These notes report only estimates from a machine-learned model of what the named methods would give, not calculations or measurements. Some random noise has been added.

ML-predicted HSE06 predicts the interstitial-to-cluster binding energy for a vacancy with two Ge on neighbouring lattice sites in Si (Fd-3m) with the Au interstitial attached (remark: all defects neutral) to be 5.60 eV.
For the capture energy (drop in energy on adding one neutral interstitial to the neutral cluster) for one Zr atom in an interstitial position trapped by the Se3V complex in Ge (Fd-3m), the ML-predicted HSE06 value is 2.3 eV.
With ML-predicted HSE06, the attachment energy (one extra neutral interstitial joining a neutral cluster, positive if bound) for Ge (Fd-3m) containing the Zr interstitial attached to a dopant-vacancy complex of composition P3V is 3.3 eV.
As for interstitial Zr trapped by a vacancy decorated with one Mg on adjacent substitutional sites in silicon, the incremental binding energy (separate cluster and interstitial minus the combined complex, all neutral) with ML-predicted HSE06 comes out at 3.11 eV.
Note that the ML-predicted HSE06 capture energy (drop in energy on adding one neutral interstitial to the neutral cluster) for one Ta atom in an interstitial position trapped by a single BiV defect in Si (Fd-3m) is 2.8 eV.
For the defect in Si (Fd-3m) made by adding the Fe_i defect to the Al2V complex, we find the ML-predicted HSE06 trap binding energy (last interstitial only, all species neutral, positive if trapped) to be about 2.6 eV.
Turning to a single Zn atom replacing Ge directly beside a substitutional Au atom in Ge, the ML-predicted HSE06 pair stabilization energy (energy saved by combining two neutral defects into a neutral complex) amounts to about 0.5 eV.
What does ML-predicted HSE06 give for the pair binding strength (energy by which the neutral pair lies below its separate neutral constituents) of the first-neighbour pair formed by Zn occupying one Ge site and Na at a site normally held by Si in SiGe, ordered as zinc blende (the real alloy is random)? 1.8 eV.
The entry for a vacancy with one Al on neighbouring lattice sites in Si (Fd-3m) after capturing an extra Ti atom between lattice sites (remark: all defects neutral) records the ML-predicted HSE06 binding energy of the added interstitial as 2.2 eV.
